crystal  theory  remark  density [g/cm³]
amorphous Fe79B17Si4  ML-r2SCAN  a learned potential made the glass  7.3
amorphous lanthanum tantalum oxynitride (Ta/(La+Ta) = 0.41, N/(N+O) = 0.4)  ML-r2SCAN+rVV10  a learned potential made the glass  7.3
amorphous magnesium aluminum oxynitride (Al/(Mg+Al) = 0.31, N/(N+O) = 0.14)  ML-r2SCAN+rVV10  a learned potential made the glass  2.9
a-Ge0.39Se0.24Si0.23As0.14  ML-r2SCAN+rVV10  a learned potential made the glass  4.4
a-Ti0.69K0.31O1.54  ML-r2SCAN+rVV10  a learned potential made the glass  3.5
amorphous Si37Al36Zr27 oxide  ML-r2SCAN+rVV10  a learned potential made the glass  3.4
a-Si0.65La0.23Ti0.12O1.89  ML-r2SCAN+rVV10  a learned potential made the glass  3.5
Fe0.61B0.28Zr0.11 amorphous alloy  ML-r2SCAN  a learned potential made the glass  7.0
amorphous Y67Zr18Hf15 oxide  ML-r2SCAN+rVV10  a learned potential made the glass  5.9
amorphous aluminum gallium oxynitride (Ga/(Al+Ga) = 0.31, N/(N+O) = 0.15)  ML-r2SCAN+rVV10  a learned potential made the glass  3.8
a-Nb0.87Al0.13O2.37  ML-r2SCAN+rVV10  a learned potential made the glass  4.1
a-Y0.74Ge0.15Si0.07B0.04O1.61  ML-r2SCAN+rVV10  a learned potential made the glass  4.9
amorphous Se59Ti41 oxide  ML-r2SCAN+rVV10  a learned potential made the glass  4.1
amorphous La54Hf25Ti21 oxide  ML-r2SCAN+rVV10  a learned potential made the glass  6.6
a-Al0.52Zn0.41Ca0.07O1.26  ML-r2SCAN+rVV10  a learned potential made the glass  3.9
Ti0.87Nb0.13 amorphous alloy  ML-r2SCAN  a learned potential made the glass  5.1
amorphous Sn66Al22In12 oxide  ML-r2SCAN+rVV10  a learned potential made the glass  6.1
amorphous Si68Ca19Al13 oxynitride with 23% N  ML-r2SCAN+rVV10  a learned potential made the glass  2.7
a-Zn0.75Si0.18W0.07O1.32  ML-r2SCAN+rVV10  a learned potential made the glass  5.1
amorphous Fe88B8Ta4  ML-r2SCAN  a learned potential made the glass  8.1
amorphous zirconium lanthanum oxynitride (La/(Zr+La) = 0.29, N/(N+O) = 0.11)  ML-r2SCAN+rVV10  a learned potential made the glass  5.7
a-In0.86Ti0.14O1.57  ML-r2SCAN+rVV10  a learned potential made the glass  6.5
a-Te0.35W0.34Al0.24Sr0.07O2.15  ML-r2SCAN+rVV10  a learned potential made the glass  5.2
amorphous silicon boron oxynitride (B/(Si+B) = 0.41, N/(N+O) = 0.16)  ML-r2SCAN+rVV10  a learned potential made the glass  2.1